Crystal  Method  Remark  Formation energy [eV/atom]
amorphous As75P25 oxynitride with 39% N  ML-r2SCAN+rVV10  a learned potential made the glass  -1.20
amorphous Fe72Si28 oxynitride with 91% N  ML-r2SCAN+rVV10  a learned potential made the glass  -0.57
Ge41Te49Se10 glass  ML-r2SCAN+rVV10  a learned potential made the glass  0.03
glassy Fe70B8P22  ML-DFT-r2SCAN  a learned potential made the glass  -0.12
amorphous Ge17In32As51  ML-r2SCAN+rVV10  a learned potential made the glass  -0.19
amorphous Al52Si41Ti7 oxide  ML-r2SCAN+rVV10  a learned potential made the glass  -3.08
28.7P2O5·23Al2O3·36.1SiO2·12.3K2O glass  ML-r2SCAN+rVV10  a learned potential made the glass  -2.79
Si0.66Ca0.34O0.424N0.824 glass  ML-r2SCAN+rVV10  a learned potential made the glass  -1.88
amorphous Si88B7Mg5 oxide  ML-r2SCAN+rVV10  a learned potential made the glass  -2.94
Si0.63La0.26Y0.11O1.343N0.315 glass  ML-r2SCAN+rVV10  a learned potential made the glass  -2.92
glassy Ni70B14P16  ML-DFT-r2SCAN  a learned potential made the glass  -0.27
Ti21Al11Se68 glass  ML-r2SCAN+rVV10  a learned potential made the glass  -0.94
amorphous Al54Ti19Ta16Co11 oxide  ML-r2SCAN+rVV10  a learned potential made the glass  -3.08
glassy Mo68Hf32  ML-DFT-r2SCAN  a learned potential made the glass  0.16
Ge51Si23Te26 glass  ML-r2SCAN+rVV10  a learned potential made the glass  0.13
51Ta2O5·38Al2O3·11Sc2O3 glass  ML-r2SCAN+rVV10  a learned potential made the glass  -3.17